These calculated values have been blurred a little, so none is exact.

With approximate r²SCAN, the ΔE vs. main interface site (N site, Al0.25Ga0.75N atomic layer 1) for sulfur substituted for nitrogen at the interface of Al0.25Ga0.75N grown on GaN(0001) (2.85 × 10¹⁴ atoms per square centimeter) is -0.03 eV.
Method: approximate r2SCAN+rVV10; property: interface separation energy; structure: a film of Cmcm FeAl6(001) on I4/mcm Nb5Si3(110); value: 3.9 J/m^2.
For Zn migration by the interstitial mechanism in TiO2 (P42/mnm, rutile, charge +2), approximate r²SCAN gives the energy barrier for migration along [0 0 1] as about 0.11 eV.
For the segregation energy with respect to a bulk site for In for Ge in plane 4 (site 3, with 3 Ge and 1 Si as neighbours) at a contact of amorphous Ti0.50(Si,Ge)0.50 on Si0.5Ge0.5, sample 3, the approximate HSE06 + SOC value is about -0.26 eV.
Here the barrier height for holes going from In2Se3-oct to SnS2 for a SnS2/In2Se3-oct heterobilayer (remark: this method failed a lab check: barrier for holes) is given by approximate r2SCAN+rVV10 with HSE06 band edges as about 0.2 eV.
Approximate r2SCAN with HSE06 band edges predicts the electron barrier height for the Fe/diamond(001) metal-semiconductor junction (remark: this method failed its lab check) to be 3.6 eV.
The entry for interstitial iron (Fe_i) diffusion in WSe2 (P63/mmc, #194, bulk 2H, +1 charge state, unpaired electrons: 3) records the approximate HSE06 2D migration barrier in the (0 0 1) plane as 0.96 eV.
The approximate r2SCAN (VASP, unrelaxed, k points: 2, spin orbit: False) data give the electron injection barrier shift for the Sn-for-Si substitution at plane 2, site 1 (4-fold coordinated by Si) in a-Mo0.33Si0.67-on-Si contact sample 2 as 0.1 eV.
Approximate HSE06 + SOC barrier height for electrons going from CdS0.5625Te0.4375 to ZnTe for the interface of CdSTe (Te fraction 0.4375) with ZnTe, strained to GaSb (001): about 1.23 eV.
The entry for a Σ11(332) grain boundary in Rh, second form, with C in hole 1 and H in hole 2 and S for its roomy atom and C for its tight atom records the approximate r2SCAN (Ansatz, on a learned potential's structure, coarse mesh) segregation energy per defect as 0.0 eV.
At the approximate HSE06 level, the trap depth Ec − Et (0/2-) for the complex formed by gallium on a lattice site and the fluorine interstitial in diamond-cubic Ge is -0.3 eV.
If you need the segregation energy with respect to a bulk site for Si-site Al at the junction of amorphous Hf0.50Si0.50 with Si (sample no. 2, layer 2, site no. 1, local environment: 1 Hf, 4 Si), approximate r2SCAN (VASP, relaxed, spin orbit: False) gives about -1.17 eV.
With approximate HSE06, the binding energy of the complex (energy released on pairing) for F_O[-] + H_i[-] → (F_O-H_i)[2-] for F on O's site next to interstitial H in cubic Sc2O3 (Ia-3) is -0.4 eV.
System: S on Si's site next to a vacancy of Si in diamond cubic Si (Fd-3m); functional: approximate HSE06; binding energy of the complex (energy released on pairing) for EF = Ev + Eg/2: 3.0 eV.
Our approximate PBE0 estimate of the trap level Et − Ev (+/0) for Mg on Si's site next to P on Si's site in alpha-quartz SiO2 (P3221) (remark: the host may rearrange around Mg_Si–P_Si(+1)) is 1.95 eV.
Approximate HSE06 predicts the binding energy of the complex (energy released on pairing) for neutral pair from neutral constituents for a vacancy of O next to interstitial H in InGaZnO4 (P2/m, an ordered alloy) to be about 0.83 eV.
Note on Si on Al's site next to Zn on Al's site in α-Al2O3 (R-3c) (remark: some electrons of Si_Al–Zn_Al(-4) may be the host's own; Si_Al–Zn_Al(-4) may not be converged; some electrons of Si_Al(-3) may be the host's own): binding energy of the complex (energy released on pairing) for Si_Al[3-] + Zn_Al[-] → (Si_Al-Zn_Al)[4-] with approximate HSE06 is -0.3 eV.
